# Neural-network predictions for materials that may not exist (not calculations)

UAlSb (P4/nmm, tetragonal) by ML-r2SCAN+rVV10 → shear modulus of elasticity 39.9 GPa
PrMn6GePt6 (R-3m, rhombohedral) by ML-r2SCAN → shear modulus of elasticity 57 GPa
Hf6O (R-3, rhombohedral) by ML-r2SCAN → shear modulus of elasticity 72 GPa
Mg2Be2ZnNiO6 (R3m, rhombohedral) by ML-r2SCAN → shear modulus of elasticity 90 GPa
Li3FeI5 (Pmma, orthorhombic) by ML-r2SCAN+U+rVV10 → shear modulus of elasticity 9.8 GPa
Co12Ga3Ge (R-3m, rhombohedral) by ML-r2SCAN → shear modulus of elasticity 75 GPa
Mg2Pd9Te (P4/mmm, tetragonal) by ML-r2SCAN → shear modulus of elasticity 43.0 GPa
Zr2Al2Fe4Sn3Ru3 (Cm, monoclinic) by ML-r2SCAN → shear modulus of elasticity 68 GPa
Pt3SnBi2 (Cmcm, orthorhombic) by ML-r2SCAN → shear modulus of elasticity 34.5 GPa
CaAu5Al (I-4m2) by ML-r2SCAN → shear modulus of elasticity 24.3 GPa
V2ZnCu3Pd3 (P4mm) by ML-r2SCAN → shear modulus of elasticity 61 GPa
Si2TeSe3 (C2, monoclinic) by ML-r2SCAN+rVV10 → shear modulus of elasticity 19.0 GPa
V7Co (Pa-3, cubic) by ML-r2SCAN → shear modulus of elasticity 67 GPa
InSiTe3 (C2/m) by ML-r2SCAN+rVV10 → shear modulus of elasticity 14.3 GPa
Ag8Mg4SnSi3Te8Se8 (C2, monoclinic) by ML-r2SCAN+rVV10 → shear modulus of elasticity 13.4 GPa
Cs2O3 (Cmc21, orthorhombic) by ML-r2SCAN+rVV10 → shear modulus of elasticity 7.8 GPa
Li2Ni2Si (R-3m, rhombohedral) by ML-r2SCAN → shear modulus of elasticity 49 GPa
ScAlAgPd9 (P1, triclinic) by ML-r2SCAN → shear modulus of elasticity 48.0 GPa
CsRb2Cu2Cl6 (C2/m, monoclinic) by ML-r2SCAN+U+rVV10 → shear modulus of elasticity 6.7 GPa
Ba2CaPb2Si4 (C2/m) by ML-r2SCAN+rVV10 → shear modulus of elasticity 27.6 GPa
ThCa2Y (Fm-3m, cubic) by ML-r2SCAN → shear modulus of elasticity 16.8 GPa
MgZnSb2PtO8 (Pmmn, orthorhombic) by ML-r2SCAN+U → shear modulus of elasticity 65 GPa
Ce6PdTe5 (C2/m, monoclinic) by ML-r2SCAN+rVV10 → shear modulus of elasticity 26.8 GPa
Mg14Mo8As2O35 (I-43m, cubic) by ML-r2SCAN → shear modulus of elasticity 49 GPa